Estimates, from a fitted model

Columns: ML-estimated formation enthalpy [eV/atom]; ML-estimated total thermal conductivity [W m⁻¹ K⁻¹]; ML-estimated θ_D [K]; ML-estimated melting temperature T_m [K]
HfAlZn2 is -0.40 52 370 1506
PbBrI is -0.77 0.491 104 646
Si0.77Te0.23 is -0.07 6.3 289 1127
Re2Ti4O is -1.0 7.3 377 2096
Si4P2Cl4O11 is -2.5 2.53 329 682
K3BN2 [P42/mnm, No. 136] is -0.58 2.59 282 985
Nd2CoS4 is -1.8 1.41 302 1702
molybdenum tetrabromide is -0.68 1.77 139 592
NiNb2 is -0.15 12.9 357 1752
gallium trihydride is 0.17 6.0 257 233
Rb3Al3Sn6Ge2Se20 is -0.74 0.50 172 926
Rb3GeSe3 is -1.2 0.71 157 965
Mg23In6 is -0.10 68 279 781
Eu3Br3O2 is -2.9 1.86 203 1376
Zn2F2O is -2.3 5.1 413 1422
CrSO6 is -1.4 3.39 281 464
SrFe [Pm-3m, No. 221] is 0.20 10.0 180 1041
Hf3TeSe6Cl40 is -0.9 0.71 151 460
Cu2FeSrS4 is -0.9 2.17 277 1193
Sc2O is -2.2 12.1 538 2242
Sm0.96Pr0.04CoO2.982 is -2.6 3.82 481 2059
RhSeF is -1.1 6.7 252 1186
tellurium dichloride is -0.51 1.22 148 481
Mo3S12Bi2 is -0.44 1.67 207 955